Surrogate-model predictions

I41/amd Mo2N(101) on R3m KNO3(11-20) was studied in estimated r2SCAN+rVV10 (remark: this method failed a lab check: work of separation), where its ideal work of separation equals 1.25 J/m^2. Within estimated r2SCAN+rVV10, I4/mcm Mo5Ge3(100) on Fm-3m TaC(100) is found to have an ideal work of separation of 1.88 J/m^2. a Bi2GeTe4(0001) (R-3m)/ZnS(111)B (F-43m) junction was studied in estimated r2SCAN+rVV10, where its ideal work of separation equals 0.35 J/m^2. Within estimated r2SCAN+rVV10, R-3m LiPb(11-20) on Fm-3m Cu(111) is found to have an ideal work of separation of 1.83 J/m^2. Im-3 IrAs3(110) on I4/mmm Ba2ZnN2(001) was studied in estimated r2SCAN+rVV10, where its ideal work of separation equals 1.78 J/m^2. P63/mmc AlTi4N3(0001) on P-3m1 PtTe2(0001) was studied in estimated r2SCAN+rVV10, where its ideal work of separation equals 2.43 J/m^2. Within estimated r2SCAN+rVV10, Li(110) on BaO(110) (remark: this method failed a lab check: a work of adhesion's change between two substrates) is found to have an ideal work of separation of 1.22 J/m^2. a Cr5B3(001) (I4/mcm)/ScAs(100) (Fm-3m) junction was studied in estimated r2SCAN+rVV10, where its ideal work of separation equals 3.76 J/m^2. Within estimated r2SCAN+rVV10, a Bi2Ir2O7(100) (Fd-3m)/ZrMo2(100) (Fd-3m) junction is found to have an ideal work of separation of 5.33 J/m^2. Within estimated r2SCAN+rVV10, Cmc21 Ca3Ti2O7(100) on Fd-3m C(100) is found to have an ideal work of separation of 1.97 J/m^2. Within estimated r2SCAN+rVV10, Pd(111) on MoSi2(001) (remark: this method has passed no lab check, and failed one on pairs that react) is found to have an ideal work of separation of 4.87 J/m^2. a Ru(10-10) (P63/mmc)/La10Si8O3(10-10) (P6/mmm) junction was studied in estimated r2SCAN+rVV10, where its ideal work of separation equals 3.92 J/m^2.